Rough figures, taken from calculations and perturbed at random.

Applied to C-site N neighboring C-site P in 4H-silicon carbide, approximate r²SCAN gives the lowest energy found relative to the nearest-neighbour configuration for defects 4.36 Å apart in charge state +2 as about -0.05 eV.
Note that the approximate r²SCAN lowest energy found relative to the nearest-neighbour configuration for defects 5.01 Å apart in charge state 0 for Ga-site Be neighboring As-site Te in CuAu-I ordered In0.5Ga0.5As (P-4m2, #115, an ordered alloy) is 0.21 eV.
According to approximate r²SCAN, the lowest energy found relative to the nearest-neighbour configuration for defects 4.04 Å apart in charge state 0 for F on O's site next to La on Hf's site in HfSiO4 (I41/amd) equals about 0.58 eV.
Here the lowest energy found relative to the nearest-neighbour configuration for defects 4.4 Å apart in charge state -2 for Si-site Mg neighboring Si on the C site in 4H-silicon carbide (P63mc, #186) is given by approximate r²SCAN as -0.48 eV.
This section concerns O-site F neighboring O-site F in cubic yttria, whose lowest energy found relative to the nearest-neighbour configuration for defects 4.87 Å apart in charge state +2 in approximate r²SCAN is 0.1 eV.
Result for O-site F neighboring a vacant O site in rhombohedral perovskite LAO, approximate r²SCAN level, lowest energy found relative to the nearest-neighbour configuration for defects 4.56 Å apart in charge state +3: -0.2 eV.
Method: approximate r²SCAN; property: lowest energy found relative to the nearest-neighbour configuration for defects 4.5 Å apart in charge state 0; structure: Ga-site Mg neighboring Ga-site Si in α-gallium(III) nitride; value: 0.5 eV.
For As-site S neighboring As-site Te in CuAu-I ordered In0.5Ga0.5As (P-4m2, #115, an ordered alloy), the lowest energy found relative to the nearest-neighbour configuration for defects 5.92 Å apart in charge state +2 at the approximate r²SCAN level of theory is about -0.35 eV.
The short answer is that the approximate r²SCAN lowest energy found relative to the nearest-neighbour configuration for defects 4.21 Å apart in charge state -2 for N on O's site next to N on O's site in ZrSiO4 (I41/amd) is 0.20 eV.
